A fitted model's guesses for possibly hypothetical materials.

We ran ML-r²SCAN on Al<sub>2</sub>AgCsTe<sub>4</sub> (space group C2/c) (temperature: 300) and found that its κ<sub>L</sub> (avg., isotopically pure, 300 K, r2SCAN-BTE) is 0.36 W/(m K).
We ran ML-r2SCAN with HSE06 band edges on Li at the Zn position in ordered Cd<sub>0.2</sub>Zn<sub>0.8</sub>Se (space group I-4m2) (defect formation energy minimized over growth conditions) (remark: further charges may be stable) and found that its formation energy with the Fermi level at midgap is 0.01 eV.
When AlPt<sub>8</sub>BaGe<sub>8</sub> (space group P4/m) is calculated with ML-r²SCAN, the bulk modulus is 134 GPa.
When Al<sub>3</sub>NaRb<sub>2</sub>F<sub>12</sub> (space group P2<sub>1</sub>/m) is calculated with ML-r²SCAN, the bulk modulus is 46.9 GPa.
We ran ML-r²SCAN on a (001)-oriented Sr<sub>7</sub>SiGa<sub>16</sub>Te<sub>16</sub>Se<sub>16</sub> surface (space group P2) and found that its surface formation energy is 0.37 J m⁻².
When amorphous Al41Hf26Mg23Ti10 oxide is calculated with ML-r2SCAN+rVV10 (remark: a learned potential made the glass), the mass density (ρ) is 5.28 g/cm3.
We ran ML-r²SCAN on CeLaH<sub>2</sub>Te<sub>2</sub> (space group P-6m2) and found that its predicted VBM–CBM gap is 0.65 eV.
When amorphous Sn92Te5In3 oxide is calculated with ML-r²SCAN (remark: a learned potential made the glass), the static dielectric constant is 14.9.
When a PbClF (001)/PtCoO<sub>2</sub> (0001) stack, fit 4 is calculated with ML-r2SCAN+rVV10 (remark: this method failed a lab check), the interfacial work of separation is 2.07 J m⁻².
When a (011)-oriented Sm<sub>2</sub>Ag<sub>2</sub>Si<sub>3</sub> surface (space group Cmcm) is calculated with ML-r²SCAN, the surface formation energy is 1.18 J m⁻².
When C on O's site in PrOBr (space group P4/nmm) is calculated with ML-DD-RSH-CAM (remark: further charges may be stable; 4f levels left out), the (0/-) thermodynamic transition level above the valence band edge is 3.86 eV.
When Pd(111) on Ta2O5(100) (B-type pentoxide structure) is calculated with ML-r2SCAN+rVV10 with HSE06 band edges, the electron Schottky barrier is 1.12 eV.
When a BaHf<sub>0.75</sub>Sn<sub>0.25</sub>O<sub>3</sub>/KNbO<sub>3</sub> heterostructure, (001) orientation, at the in-plane lattice constant of LaInO<sub>3</sub> is calculated with an ML model of a dielectric-dependent hybrid + SOC (remark: this method failed a lab check), the E<sub>v</sub>(BaHf<sub>0.75</sub>Sn<sub>0.25</sub>O<sub>3</sub>) - E<sub>v</sub>(KNbO<sub>3</sub>) is -0.61 eV.
When the (201) surface of FePt (space group P4/mmm) is calculated with ML-r²SCAN, the workfunction is 4.58 eV.
When CuOCl<sub>2</sub> (space group C2/m) is calculated with ML-r2SCAN+rVV10, the predicted VBM–CBM gap is 0.80 eV.
When the Tl (0001)/Ti-terminated Ti<sub>2</sub>GaC (0001) interface is calculated with ML-r2SCAN+rVV10 (remark: this method failed a lab check), the interfacial work of separation is 2.44 J m⁻².
When the (231) surface of HfMo2WI2O9 (space group Pmmn) is calculated with ML-r²SCAN, the ionization energy is 5.63 eV.
We ran ML-r²SCAN on Ni6Pt (space group R-3m) and found that its predicted VBM–CBM gap is 0.00 eV.
When Pt7Cu on 3C-SiC(110) is calculated with ML-r²SCAN, the interfacial energy σ is 0.08 J m⁻².
When Co-W glass (13 at.% W, balance Co) is calculated with ML-r²SCAN (remark: a learned potential made the glass), the formation energy relative to the pure elements is 0.20 eV/atom.
When NbGa3 on GaAs(110) is calculated with ML-r²SCAN, the interfacial energy σ is 1.15 J m⁻².
We ran ML-r²SCAN on amorphous SiO2/HfO2 with an oxide layer of 50% Nb and 50% Sn (remark: a learned potential made the glass; this method failed a lab check; the HfO2 is largely crystalline) and found that its V<sub>th</sub> shift is -0.159 V.
We ran ML-PBEsol+U on NiPb<sub>2</sub>O<sub>5</sub> (space group P2<sub>1</sub>/c) (remark: without LO-TO splitting) and found that its highest phonon wavenumber at q = 0 (without LO–TO splitting) is 592 cm^-1.
We ran ML-r²SCAN on amorphous Al<sub>17.8</sub>Si<sub>13.3</sub>Y<sub>10.4</sub>O<sub>38.1</sub>N<sub>20.5</sub> (remark: a learned potential made the glass) and found that its static dielectric constant is 11.1.
We ran ML-HSE on ScAgO<sub>2</sub> (space group R-3m) and found that its high-frequency dielectric constant ε<sub>∞</sub> is 4.76.
When a (112)-oriented Sn<sub>5</sub>Al<sub>6</sub> surface (space group C2/c) is calculated with ML-RPBE, the ΔE_H (RPBE) is -0.03 eV.
When ZrPtPd (space group I-43m) is calculated with ML-r²SCAN, the ΔE<sub>f</sub> is -0.94 eV/atom.
We ran ML-r²SCAN on Zr<sub>3</sub>MnSr<sub>2</sub> (space group R-3m) and found that its plasma energy ħω_p is 2.51 eV.
When ZnCaSe<sub>2</sub> (space group P-4m2) is calculated with ML-r2SCAN and r2SCAN+rVV10, the static relative permittivity is 8.6.
We ran ML-r²SCAN on CuPd<sub>23</sub>Sb<sub>12</sub>Te<sub>12</sub> (space group R3) and found that its predicted VBM–CBM gap is 0.00 eV.
We ran ML-r²SCAN on GaNiCoMg (space group F-43m) and found that its shear modulus is 72 GPa.
When La on Ba's site in Ba5Se4S (space group Immm) is calculated with ML-r2SCAN+rVV10 with HSE06 band edges (remark: further charges may be stable), the (+/0) thermodynamic transition level above the valence band edge is 2.82 eV.